Estimated by a model fitted to DFT

{"formula": "monoclinic HfO2", "sg": "P21/c", "case": "extra, interstitial Cu atom beside W substituting for Hf", "xc": "surrogate HSE06", "binding energy of the pair in charge state +3 [eV]": -0.03}
{"formula": "cubic diamond (C)", "case": "one H atom in place of a host C atom paired with the S_C substitutional defect at nearest-neighbour distance", "xc": "estimated HSE06", "binding energy (positive if they attract) (H_C(-1) + S_C(0) → H_C–S_C(-1)) [eV]": 6.09}
{"formula": "wurtzite GaN", "sg": "P63mc", "case": "La substituting for Ga directly beside As occupying one N site", "xc": "ML-predicted HSE06", "binding energy (positive if they attract) (As_N(+1) + La_Ga(0) → As_N–La_Ga(+1)) [eV]": 0.08}
{"formula": "zinc-blende BAs", "case": "nearest-neighbor pair of interstitial C and a Ge atom occupying a B site", "xc": "estimated HSE06", "binding energy for E_F pinned at mid-gap [eV]": 0.15}
{"formula": "β-Si3N4", "case": "Hf occupying one Si site next to a vacancy left by a missing Si atom", "xc": "ML-estimated HSE06", "binding energy associated with Hf_Si(0) + v_Si(-3) → Hf_Si–v_Si(-3) [eV]": 1.29}
{"formula": "wurtzite ZnO", "sg": "P63mc", "case": "interstitial N atom in the first coordination shell of Si on the Zn sublattice", "xc": "ML-predicted HSE06", "defect-pair binding energy for Si_Zn(+2) + N_i(0) → Si_Zn–N_i(+2) [eV]": 0.38}
{"formula": "c-Si", "case": "Al replacing a Si atom paired with a Mn atom at an interstitial site", "xc": "ML-estimated HSE06", "binding energy (positive if they attract) (Al_Si(-1) + Mn_i(+2) → Al_Si–Mn_i(+1)) [eV]": 1.2}
{"formula": "α-Al2O3", "case": "interstitial Fe atom next to Fe occupying one Al site", "xc": "ML-HSE06", "charge-conserving binding energy for Fe_Al(-2) + Fe_i(0) → Fe_Al–Fe_i(-2) [eV]": 0.93}
{"formula": "4H-SiC", "case": "complex of the Se_C substitutional defect and one Au atom in place of a host Si atom at nearest-neighbour separation", "xc": "estimated HSE06", "binding energy (positive if they attract) (Au_Si(-2) + Se_C(0) → Au_Si–Se_C(-2)) [eV]": 2.79}
{"formula": "monoclinic ZrO2", "case": "F_O substitutional defect and a single Li interstitial on neighbouring sites", "xc": "ML-estimated HSE06", "binding energy (Fermi level at the host's own trapped hole's level) [eV]": -0.15}
{"formula": "low quartz (SiO2)", "case": "Ag_Si substitutional defect and S substituting for O on neighbouring sites", "xc": "surrogate HSE06", "binding energy at E_F = the conduction band's bottom [eV]": 1.09}
{"formula": "β-Ga2O3", "case": "V_Ga-Li_i pair", "xc": "ML-predicted HSE06", "binding energy (positive if they attract) (between neutral defects) [eV]": 4.49}
{"formula": "hexagonal BN", "case": "In on the B sublattice in the first coordination shell of the Al-on-B substitution", "xc": "ML-estimated HSE06", "defect-pair binding energy for Al_B(0) + In_B(+1) → Al_B–In_B(+1) [eV]": 0.49}
{"formula": "HfZrO4", "sg": "Pc", "case": "Ca_Hf substitution next to Ti on the Hf site, an ordered alloy", "xc": "surrogate HSE06", "binding energy (positive if they attract) (Ca_Hf(-2) + Ti_Hf(-1) → Ca_Hf–Ti_Hf(-3)) [eV]": -0.22}
{"formula": "anatase TiO2", "case": "complex of fluorine in place of one oxygen atom and sulfur on the oxygen site", "xc": "ML-estimated HSE06", "binding energy (positive if they attract) (between neutral defects) [eV]": 0.09}
{"formula": "crystalline InGaZnO4, with Ga and Zn ordered in rows", "case": "1NN complex of Al on the Zn sublattice with one Si atom in place of a host In atom", "xc": "estimated HSE06", "complex binding energy, Al_Zn(+1) + Si_In(+1) → Al_Zn–Si_In(+2) [eV]": -0.19}
{"formula": "rutile SnO2", "sg": "P42/mnm", "case": "complex of C at a Sn site and Si on the Sn site", "xc": "ML-estimated HSE06", "binding energy associated with C_Sn(+1) + Si_Sn(0) → C_Sn–Si_Sn(+1) [eV]": 1.03}